{"formula": "tetragonal V₅Ga₂Ge", "sg": "I4/mcm", "xc": "ML-DFT-r2SCAN", "shear modulus [GPa]": 99}
{"formula": "amorphous Ga₆Si₁₁Te₈₃", "xc": "ML-r²SCAN+D3", "remark": "a learned potential made the glass", "predicted gap without tail states [eV]": 1.0}